Estimated by a model fitted to DFT

When Cu(100) (Fm$\bar{3}$m)/MgH$_{2}$(100) (P4$_{2}$/mnm) is calculated with ML-r2SCAN+rVV10 (remark: this method failed a lab check: work of separation), the work of separation is 1.6 J/m². When Ni(100) (Fm$\bar{3}$m)/Co(10$\bar{1}$1) (P6$_{3}$/mmc) is calculated with ML-r2SCAN+rVV10, the work of separation is 4.6 J/m². When NbAu$_{2}$(11$\bar{2}$0) (P6/mmm)/Pt$_{3}$Si(10$\bar{1}$) (C2/m) is calculated with ML-r2SCAN+rVV10, the work of separation is 3.4 J/m². When YPd$_{3}$(100) (Pm$\bar{3}$m)/Cu$_{3}$TaTe$_{4}$(100) (P$\bar{4}$3m) is calculated with ML-r2SCAN+rVV10 (remark: this method failed a lab check: work of separation), the work of separation is 1.8 J/m². We ran ML-r2SCAN+rVV10 on Nb$_{3}$B$_{4}$(101) (Immm)/TbMg(110) (Pm$\bar{3}$m) and found that its work of separation is 3.1 J/m². When I4/mmm WSi2(110) on I-42m Ag2ZnSnS4(001) is calculated with ML-r2SCAN+rVV10 (remark: this method failed a lab check: work of separation), the work of separation is 1.3 J/m². When Au(001)/Sr-terminated orthorhombic perovskite-structured SrZrO$_{3}$(010) is calculated with ML-r2SCAN+rVV10 (remark: this method failed a lab check: a work of adhesion's change between two substrates), the work of separation is 0.9 J/m². We ran ML-r2SCAN+rVV10 on ScNiBi(110) (F$\bar{4}$3m)/InAs(110) (F$\bar{4}$3m) and found that its work of separation is 1.9 J/m². When FePt(101) (P4/mmm)/YGe(111) (Cmcm) is calculated with ML-r2SCAN+rVV10, the work of separation is 2.8 J/m². We ran ML-r2SCAN+rVV10 on Mo$_{2}$B(101) (I4/mcm)/YSi$_{2}$(10$\bar{1}$0) (P6/mmm) and found that its work of separation is 4.2 J/m². When Pt(111)/FeB-structured HfSi(210) is calculated with ML-r2SCAN+rVV10 (remark: this method has passed no lab check, and failed one on pairs that react), the work of separation is 4.8 J/m². We ran ML-r2SCAN+rVV10 on Pt(001)/trigonal boria-structured B$_{2}$O$_{3}$(01$\bar{1}$1) (remark: this method failed a lab check: a work of adhesion's change between two substrates) and found that its work of separation is 0.4 J/m². When Zr$_{9}$S$_{2}$(101) (I4$_{1}$/amd)/TiAl$_{3}$(112) (I4/mmm) is calculated with ML-r2SCAN+rVV10, the work of separation is 2.9 J/m². We ran ML-r2SCAN+rVV10 on CuSbS$_{2}$(001) (Pnma)/CrN(100) (Fm$\bar{3}$m) and found that its work of separation is 0.9 J/m². We ran ML-r2SCAN+rVV10 on Ag(110) (Fm$\bar{3}$m)/ScS(100) (Fm$\bar{3}$m) and found that its work of separation is 1.1 J/m². We ran ML-r2SCAN+rVV10 on MgSe(100) (Fm$\bar{3}$m)/CsPbF$_{3}$(100) (Pm$\bar{3}$m) and found that its work of separation is 0.5 J/m². We ran ML-r2SCAN+rVV10 on HfH$_{2}$(112) (I4/mmm)/Ti$_{3}$AlN(110) (Pm$\bar{3}$m) and found that its work of separation is 3.3 J/m². We ran ML-r2SCAN+rVV10 on Al$_{2}$O$_{3}$(100) (C2/m)/BaTiO$_{3}$(11$\bar{2}$0) (R3m) and found that its work of separation is 1 J/m². When Tl₂PtCl₆(100)/Y₂Ge₂O₇(001) is calculated with ML-r2SCAN+rVV10, the work of separation is 0.4 J/m². When PrSF(001) (P4/nmm)/NaYS$_{2}$(10$\bar{1}$4) (R$\bar{3}$m) is calculated with ML-r2SCAN+rVV10, the work of separation is 1.1 J/m². When Ti$_{3}$O(10$\bar{1}$1) (P$\bar{3}$1c)/Pd$_{7}$Se$_{4}$(010) (P2$_{1}$2$_{1}$2) is calculated with ML-r2SCAN+rVV10, the work of separation is 4.6 J/m². We ran ML-r2SCAN+rVV10 on NbB$_{2}$(10$\bar{1}$1) (P6/mmm)/Ti$_{6}$O(0001) (P$\bar{3}$1c) and found that its work of separation is 4.4 J/m². We ran ML-r2SCAN+rVV10 on Lu(10$\bar{1}$0) (P6$_{3}$/mmc)/CaCd$_{2}$As$_{2}$(0001) (P$\bar{3}$m1) (remark: this method failed a lab check: work of separation) and found that its work of separation is 2.3 J/m². When Ti(10$\bar{1}$1) (P6$_{3}$/mmc)/ScPt$_{3}$(111) (Pm$\bar{3}$m) is calculated with ML-r2SCAN+rVV10, the work of separation is 4.9 J/m².